ML estimates for possibly hypothetical materials (not calculations):

[ML-r²SCAN+rVV10] Pt(111) [Fm-3m]/Cu2HgGeS4(110) [I-42m] stack (remark: this method failed a lab check): W_sep = 1.9 J/m^2
[ML-r²SCAN] VAu2/3C-SiC(001): interfacial energy γ = 1.3 J/m^2
[ML-r²SCAN+rVV10 with HSE06 band edges] Mg-terminated cubic perovskite-structured KMgF3(001)/Cu(111) interface: n-type Schottky barrier = 4.9 eV
[ML-r²SCAN with HSE06 band edges] Cu4As6O19 (P-1, No. 2), Cl_O, in the growth regime where the defect forms most readily (remark: further charges may be stable): ΔH_f (E_F = E_VBM + E_g/2) = 1.6 eV
[ML-r²SCAN+rVV10] Li2LuInTe4(001) slab (P2/m, No. 10): ionization energy = 4.4 eV
[ML-HSE] amorphous Al54Si40Ta6 oxide (remark: a learned potential made the glass): predicted band gap (tail states included) = 5.4 eV
[ML-r²SCAN+U] Ba3VAsPd3O13 (Pmn2_1, No. 31) (remark: without LO-TO splitting): ω_max(Γ) = 877 1/cm
[ML-HSE] SrMgBe4As4 (P-3m1): predicted energy gap = 1.0 eV
[ML-HSE06 with spin–orbit coupling] Si0.5Ge0.375Sn0.125/Si on Ge(001) (remark: this method failed a lab check): conduction band offset (Si relative to Si0.5Ge0.375Sn0.125) = -0.6 eV
[ML-r²SCAN+rVV10] amorphous 56.1HfO2·23.7Al2O3·20.1Sc2O3 (remark: a learned potential made the glass): density ρ = 6.2 g/cc
[ML-r²SCAN+U+rVV10] TeBi2O4 (P4_2/mbc, No. 135): compression modulus = 37 GPa
[ML-r²SCAN+rVV10 with HSE06 band edges] LaAlO3(11-20) [R-3c]/BaMg2P2(0001) [P-3m1] junction, coincidence cell 3: valence band offset (LaAlO3 relative to BaMg2P2) = -3.2 eV
[ML-HSE] ScAs3S6(10-1) slab (P2_1/m, No. 11), from the bulk band edges: ionization energy = 5.5 eV
[ML-HSE] Er2MoO6 (C2/c, No. 15), N_O (remark: further charges may be stable; 4f levels left out): ε(0/-1) − E_v = 1.4 eV
[ML-HSE] DyCrSe3 (Pnma), (021) surface, from the bulk band edges (remark: 4f levels left out): ionization energy = 5.7 eV
[an ML model of a dielectric-dependent hybrid with spin–orbit coupling] β-Al0.25In0.5Ga1.25O3/β-AlIn0.5Ga0.5O3, strained to β-Ga2O3 (001) (remark: this method failed a lab check): conduction band offset (β-AlIn0.5Ga0.5O3 relative to β-Al0.25In0.5Ga1.25O3) = 0.3 eV
[ML-r²SCAN+rVV10 with HSE06 band edges] Ti(0001) on ZnGa2O4(001) (spinel structure): n-type Schottky barrier = 0.3 eV
[ML-r²SCAN] BaSnNbN3 (C2, No. 5), temperature: 300 K: lattice thermal conductivity κ_l in the absence of isotopic disorder = 2.5 W m-1 K-1
[ML-r²SCAN with HSE06's shift] amorphous Si59Gd41 oxide (remark: a learned potential made the glass; this method failed a lab check): predicted Tauc band gap = 6.2 eV
[ML-r²SCAN] Cu with H in solid solution (550 K): free energy of grain boundary segregation = -0.2 eV
[ML-r²SCAN] amorphous Fe62B22Co16 (remark: a learned potential made the glass): density ρ = 7.5 g/cc
[an ML model of the study of adsorption in HSE06+D4 (starting from r²SCAN's structures)] RuCu2Al2 (I4/mmm), (110) surface: E_ads(H) from HSE06+D4 = -0.7 eV
[ML-r²SCAN] HfMn2BiIrRh2 (F-43m, No. 216): Drude plasma frequency = 3.2 eV
[ML-r²SCAN] UOSe (P4/nmm, No. 129): electrical resistivity at 300 K = 74 uOhm cm